# Learned estimates of DFT results (not first-principles results)

| Compound | Theory | Mass density ρ_m [g/cm3] |
|---|---|---|
| amorphous As64Se36 | an ML model of a learned potential | 4.35 |
| non-crystalline Si21.1Al11.8Y2.9O64.2 | an ML model of a learned potential | 2.59 |
| non-crystalline arsenic-antimony-tellurium (31 at.% As, 54 at.% Sb and 15 at.% Te) | an ML model of a learned potential | 5.84 |
| non-crystalline lanthanum-germanium-selenium (14 at.% La, 21 at.% Ge and 65 at.% Se) | an ML model of a learned potential | 4.57 |
| amorphous Se50La30Ta14Sc6 oxide | an ML model of a learned potential | 4.95 |
| non-crystalline silicon-arsenic-selenium (20 at.% Si, 63 at.% As and 17 at.% Se) | an ML model of a learned potential | 3.93 |
| amorphous Si64Al22La14 oxide | an ML model of a learned potential | 2.92 |
| amorphous Sb10S57Te33 | an ML model of a learned potential | 4.10 |
| amorphous Ge63Te37 | an ML model of a learned potential | 5.21 |
| non-crystalline Si21.97Ta8.92Ti0.96O68.15 | an ML model of a learned potential | 3.56 |
| amorphous Si34Al29La23Ta14 oxide | an ML model of a learned potential | 4.34 |
| non-crystalline Si24.9Al7Y3.2O65 | an ML model of a learned potential | 2.52 |
| non-crystalline Al27.9Mg5.6Ti4Si2.4O60.2 | an ML model of a learned potential | 2.96 |
| amorphous Si58La27Y15 oxide | an ML model of a learned potential | 3.94 |
| non-crystalline Ti/Mg-doped SiO2 (10 cation % Ti and 7 cation % Mg) | an ML model of a learned potential | 2.26 |
| amorphous Ga87Sr13 oxynitride with 28% N | an ML model of a learned potential | 4.36 |
| non-crystalline antimony-tellurium-selenium (50 at.% Sb, 32 at.% Te and 18 at.% Se) | an ML model of a learned potential | 5.86 |
| non-crystalline germanium-silicon-tellurium-selenium (39 at.% Ge, 23 at.% Si, 9 at.% Te and 29 at.% Se) | an ML model of a learned potential | 4.27 |
| amorphous As12Ga5Te49Se34 | an ML model of a learned potential | 5.13 |
| amorphous Sc61Y25Si14 oxide | an ML model of a learned potential | 4.05 |
| non-crystalline Si23.7Sr8.7Y5.3O59.3N3.1 | an ML model of a learned potential | 3.29 |
| amorphous Si29Sb34Se37 | an ML model of a learned potential | 4.28 |
| amorphous Si72Al28 oxynitride with 27% N | an ML model of a learned potential | 2.62 |
| amorphous Ge17Sb8S75 | an ML model of a learned potential | 2.64 |
| amorphous Si77La17Al6 oxide | an ML model of a learned potential | 2.93 |
| non-crystalline gallium-germanium-tellurium-selenium (19 at.% Ga, 29 at.% Ge, 14 at.% Te and 38 at.% Se) | an ML model of a learned potential | 4.86 |
| non-crystalline Al23.4La10.5Si5.1O61 | an ML model of a learned potential | 3.94 |
| non-crystalline gallium-germanium-selenium (25 at.% Ga, 34 at.% Ge and 41 at.% Se) | an ML model of a learned potential | 4.72 |
| non-crystalline gallium-germanium-selenium-sulfur (42 at.% Ga, 18 at.% Ge, 35 at.% Se and 5 at.% S) | an ML model of a learned potential | 4.61 |
| amorphous As18S27Te55 | an ML model of a learned potential | 4.85 |
| amorphous Ta70Mg30 oxide | an ML model of a learned potential | 6.09 |
| non-crystalline germanium-silicon-selenium-sulfur (9 at.% Ge, 12 at.% Si, 62 at.% Se and 17 at.% S) | an ML model of a learned potential | 3.29 |